tetragonal Dy3Ga5Si3Ni4Ge3Ir4 in #139
functional: ML-r²SCAN
shear modulus: 70 GPa

monoclinic Sr2Ti3O8 in #12, Ga atom occupying a Ti lattice site, defect formation energy minimized over growth conditions
functional: ML-r2SCAN with HSE06 band edges
remark: further charges may be stable
defect formation energy E^f for a mid-gap Fermi level: 0.56 eV

tetragonal AlVO4 in #141, (101) slab, from the bulk band edges
functional: ML-r²SCAN
ionization energy: 7.67 eV

ScPt3(100)/indium nitride (10-10)
functional: ML-r2SCAN+rVV10 with HSE06 band edges
remark: this method failed a lab check
electron Schottky barrier: -0.65 eV

AlAsP (P fraction 0.5625)/germanium heterojunction (substrate: GaAs(110))
functional: ML-HSE06 + SOC
remark: this method failed a lab check
ΔEv (AlAs0.4375P0.5625 relative to Ge): -1.45 eV

Fm-3m NaH(100) on R-3m Ba3As2O8(01-12)
functional: ML-r2SCAN+rVV10 with HSE06 band edges
ΔEv (NaH relative to Ba3As2O8): 2.29 eV

monoclinic K3Mg2AsO6 in #12, (10-1) slab, from the bulk band edges
functional: ML-HSE06
ionization energy: 4.75 eV

monoclinic Ba2CuSeO6 in #12
functional: ML-r²SCAN
estimated band gap Eg: 1.06 eV

SiGe (Ge fraction 0.09375)/SiGe (Ge fraction 0.75) heterojunction (substrate: Si0.75Ge0.25(001))
functional: ML-HSE06 + SOC
remark: this method failed a lab check
ΔEc (Si0.25Ge0.75 relative to Si0.90625Ge0.09375): 0.36 eV

orthorhombic NiCuAu14 in #38
functional: ML-r²SCAN
estimated band gap Eg: 0.00 eV

amorphous Ge53Ba31Bi10Hf6 oxide
functional: ML-r2SCAN with HSE06's shift
remark: a learned potential made the glass; this method failed a lab check
estimated optical band gap (Tauc): 4.43 eV

cubic Re in #223, (111) slab
functional: ML-r²SCAN
workfunction: 4.73 eV